Surrogate-model predictions.

1. pavonite (AgBi$_{3}$S$_{5}$): ML-r2SCAN non-SOC r2SCAN band gap 0.74 eV
2. Ce$_{2}$RuZn$_{4}$ (P4/nmm): ML-r2SCAN imaginary dielectric function ε$_{2}$ (interband only) at 1.5 eV 30.0
3. V$_{5}$Mn$_{4}$Ir (P4/mmm): ML-r2SCAN unscreened free-carrier plasma energy ħω_p 4.04 eV
4. Y$_{2}$Co$_{2}$Mn (Cm): ML-r2SCAN transverse wave speed c$_{T}$ 2.23 km s⁻¹
5. La3MgInS7 (P63), (10-10) surface: ML-r2SCAN isotropic surface stress f (tensile positive) 0.48 N/m
6. Ga$_{2}$Zn$_{3}$Al$_{8}$ (Cmmm): ML-r2SCAN localized surface plasmon resonance quality factor −ε$_{1}$/ε$_{2}$ at 633 nm 0.59
7. MnSn(PO$_{4}$)$_{2}$ (P2$_{1}$/m): ML-r2SCAN+U frequency of the highest phonon mode 1238 cm^-1
8. BeAl$_{2}$F$_{8}$ (C2/m): ML-r2SCAN+rVV10 shifted to the HSE06 gap threshold energy for direct absorption of 1 per micrometer 9.88 eV